the junction between InxGa1−xP (x = 0.125) and MgS on a (110) AlAs0.25P0.75 substrate was studied in ML-HSE06 + spin-orbit coupling (remark: this method failed a lab check), where its Ev(In0.125Ga0.875P) - Ev(MgS) equals 2.10 eV.

the junction between AlP1−xSbx (x = 0.1875) and In0.0625Al0.9375As0.4375Sb0.5625 on a (110) GaAs substrate was studied in ML-HSE06 + spin-orbit coupling (remark: this method failed a lab check), where its Ev(AlP0.8125Sb0.1875) - Ev(In0.0625Al0.9375As0.4375Sb0.5625) equals -0.84 eV.

Within ML-HSE06 + spin-orbit coupling, the junction between GaAs and In0.0625Al0.9375As0.9375Sb0.0625 on a (001) GaAs0.875P0.125 substrate (remark: this method failed a lab check) is found to have an Ev(GaAs) - Ev(In0.0625Al0.9375As0.9375Sb0.0625) of 0.34 eV.

Within ML-HSE06 + spin-orbit coupling, the junction between Si1−xGex (x = 0.875) and Si1−xGex (x = 0.5625) on a (001) Si0.5Ge0.5 substrate (remark: this method failed a lab check) is found to have an Ev(Si0.125Ge0.875) - Ev(Si0.4375Ge0.5625) of 0.33 eV.

the junction between AlAs1−xSbx (x = 0.75) and Ge1−xSnx (x = 0.03125) on a (001) Si substrate was studied in ML-HSE06 + spin-orbit coupling (remark: this method failed a lab check), where its Ev(AlAs0.25Sb0.75) - Ev(Ge0.96875Sn0.03125) equals -0.26 eV.

the junction between InxAl1−xP (x = 0.625) and InxGa1−xAs (x = 0.125) on a (110) In0.375Al0.625As substrate was studied in ML-HSE06 + spin-orbit coupling (remark: this method failed a lab check), where its Ev(In0.625Al0.375P) - Ev(In0.125Ga0.875As) equals -0.66 eV.

Within ML-HSE06 + spin-orbit coupling, the junction between In0.25Ga0.75As0.75Sb0.25 and In0.25Al0.75As0.625P0.375 on a (001) InP substrate (remark: this method failed a lab check) is found to have an Ev(In0.25Ga0.75As0.75Sb0.25) - Ev(In0.25Al0.75As0.625P0.375) of 0.66 eV.

Within ML-HSE06 + spin-orbit coupling, the junction between ZnO and AlxGa1−xN (x = 0.0625) on a (0001) GaN substrate (remark: this method failed a lab check) is found to have an Ev(ZnO) - Ev(Al0.0625Ga0.9375N) of 0.14 eV.

the junction between In0.3125Ga0.6875As0.3125Sb0.6875 and GaSb on a (110) InAs substrate was studied in ML-HSE06 + spin-orbit coupling (remark: this method failed a lab check), where its Ev(In0.3125Ga0.6875As0.3125Sb0.6875) - Ev(GaSb) equals -0.13 eV.

the junction between CdS1−xSex (x = 0.1875) and ZnS1−xTex (x = 0.75) on a (110) InP substrate was studied in ML-HSE06 + spin-orbit coupling (remark: this method failed a lab check), where its Ev(CdS0.8125Se0.1875) - Ev(ZnS0.25Te0.75) equals -1.08 eV.

the junction between Si1−xGex (x = 0.5625) and InxGa1−xSb (x = 0.125) on a (001) Al0.0625Ga0.9375Sb substrate was studied in ML-HSE06 + spin-orbit coupling (remark: this method failed a lab check), where its Ev(Si0.4375Ge0.5625) - Ev(In0.125Ga0.875Sb) equals -0.03 eV.

Within ML-HSE06 + spin-orbit coupling, the junction between GaAs1−xSbx (x = 0.5) and In0.5625Al0.4375As0.5625Sb0.4375 on a (001) InAs substrate (remark: this method failed a lab check) is found to have an Ev(GaAs0.5Sb0.5) - Ev(In0.5625Al0.4375As0.5625Sb0.4375) of 0.34 eV.

the junction between GaAs1−xPx (x = 0.1875) and Al0.25Ga0.75As0.8125Sb0.1875 on a (001) GaP substrate was studied in ML-HSE06 + spin-orbit coupling (remark: this method failed a lab check), where its Ev(GaAs0.8125P0.1875) - Ev(Al0.25Ga0.75As0.8125Sb0.1875) equals -0.31 eV.

In0.1875Ga0.8125As0.625Sb0.375/In0.75Al0.25P on ZnTe(001) was studied in ML-HSE06 + spin-orbit coupling (remark: this method failed a lab check), where its Ev(In0.1875Ga0.8125As0.625Sb0.375) - Ev(In0.75Al0.25P) equals 0.73 eV.

the junction between InAs and In0.75Al0.125Ga0.125As0.75Sb0.25 on a (001) InP substrate was studied in ML-HSE06 + spin-orbit coupling (remark: this method failed a lab check), where its Ev(InAs) - Ev(In0.75Al0.125Ga0.125As0.75Sb0.25) equals -0.21 eV.

Within ML-HSE06 + spin-orbit coupling, the junction between InxGa1−xSb (x = 0.5) and In0.4375Al0.5Ga0.0625As on a (001) GaAs substrate (remark: this method failed a lab check) is found to have an Ev(In0.5Ga0.5Sb) - Ev(In0.4375Al0.5Ga0.0625As) of 1.45 eV.

Within ML-HSE06 + spin-orbit coupling, the junction between InxGa1−xN (x = 0.0625) and AlxGa1−xN (x = 0.6875) on a (0001) GaN substrate (remark: this method failed a lab check) is found to have an Ev(In0.0625Ga0.9375N) - Ev(Al0.6875Ga0.3125N) of 0.47 eV.

Within ML-HSE06 + spin-orbit coupling, the junction between In0.3125Ga0.6875As0.0625Sb0.9375 and InxAl1−xSb (x = 0.0625) on a (001) InAs substrate (remark: this method failed a lab check) is found to have an Ev(In0.3125Ga0.6875As0.0625Sb0.9375) - Ev(In0.0625Al0.9375Sb) of 0.45 eV.

Within ML-HSE06 + spin-orbit coupling, the junction between InxGa1−xAs (x = 0.5) and In0.625Ga0.375As0.6875Sb0.3125 on a (001) InP substrate (remark: this method failed a lab check) is found to have an Ev(In0.5Ga0.5As) - Ev(In0.625Ga0.375As0.6875Sb0.3125) of -0.44 eV.

Within ML-HSE06 + spin-orbit coupling, the junction between In0.75Ga0.25As0.75Sb0.25 and Al0.8125Ga0.1875As0.0625Sb0.9375 on a (001) GaSb substrate (remark: this method failed a lab check) is found to have an Ev(In0.75Ga0.25As0.75Sb0.25) - Ev(Al0.8125Ga0.1875As0.0625Sb0.9375) of 0.01 eV.

Within ML-HSE06 + spin-orbit coupling, AlAs0.3125P0.6875/Al0.3125Ga0.6875As0.1875P0.8125 on GaP(001) (remark: this method failed a lab check) is found to have an Ev(AlAs0.3125P0.6875) - Ev(Al0.3125Ga0.6875As0.1875P0.8125) of -0.30 eV.

the junction between Al0.5625Ga0.4375As0.9375Sb0.0625 and InxAl1−xP (x = 0.625) on a (110) AlAs0.75P0.25 substrate was studied in ML-HSE06 + spin-orbit coupling (remark: this method failed a lab check), where its Ev(Al0.5625Ga0.4375As0.9375Sb0.0625) - Ev(In0.625Al0.375P) equals 0.45 eV.

the junction between InAs1−xPx (x = 0.25) and In0.8125Al0.1875As0.9375P0.0625 on a (001) InP substrate was studied in ML-HSE06 + spin-orbit coupling (remark: this method failed a lab check), where its Ev(InAs0.75P0.25) - Ev(In0.8125Al0.1875As0.9375P0.0625) equals 0.06 eV.

the junction between InAs and InAs0.5P0.25Sb0.25 on a (001) Al0.9375Ga0.0625Sb substrate was studied in ML-HSE06 + spin-orbit coupling (remark: this method failed a lab check), where its Ev(InAs) - Ev(InAs0.5P0.25Sb0.25) equals -0.13 eV.